Crystal & Space group & Method & Estimated band gap [eV] \\
\hline
V$_7$CrAg$_8$H$_{48}$ & C2/m & ML-HSE & 0.0 \\
ordered Sr$_{0.5}$Ca$_{0.5}$S & P4/mmm & ML-HSE & 3.5 \\
cubic Y$_3$KF$_{10}$ & - & ML-HSE & 9.3 \\
Sc$_2$Sr$_2$B$_4$O$_{11}$ & P$\bar{1}$ & ML-HSE & 6.3 \\
ZrScAlGa2O8 & C2/c & ML-G0W0 with spin-orbit coupling & 6.0 \\
Rb2O2 & C2/c & ML-HSE & 3.6 \\
Ag$_3$AlBe$_3$Sc$_2$S$_9$ & P$\bar{1}$ & ML-HSE & 2.6 \\
CaSbO$_2$Br & P2$_1$/m & ML-HSE & 4.1 \\
TiZn$_2$Mg$_{12}$CuTe$_{16}$ & I$\bar{4}$2m & ML-HSE & 1.8 \\
Hf3Te4Se2 & P4/mmm & ML-HSE & 0.0 \\
CdLi$_2$SiO$_4$ & I$\bar{4}$ & ML-GW (G0W0@r²SCAN) & 5.7 \\
potassium pentafluoroaluminate (K$_2$AlF$_5$) & Cmcm & ML-HSE & 8.9 \\
HgCd3Se4 & P-43m & ML-HSE06 with spin-orbit coupling & 1.0 \\
K2FeC4O4 & Fddd & ML-DD-RSH-CAM with spin-orbit coupling & 7.0 \\
BiIn$_3$AuNa & Cmcm & ML-HSE & 0.0 \\
hydrogen fluoride (HF) & Cmc2$_1$ & ML-HSE & 10.4 \\
ZnLaTe & P6$_3$/mmc & ML-HSE & 0.0 \\
Ag$_3$SO$_4$Cl & P$\bar{4}$3m & ML-HSE & 2.9 \\
CrRh$_2$S$_6$ & R3 & ML-HSE & 0.1 \\
HgBa2Be2S5 & Cmc21 & ML-HSE & 2.7 \\
RbAu2TaSe4 & Ama2 & ML-DD-RSH-CAM with spin-orbit coupling & 2.7 \\
LaIrO3 & P-1 & ML-HSE & 2.2 \\
cesium hydrogen selenate (CsHSeO$_4$) & P2$_1$/c & ML-HSE & 6.0 \\
Fr2BiCu3F11 & Cm & ML-HSE & 4.3 \\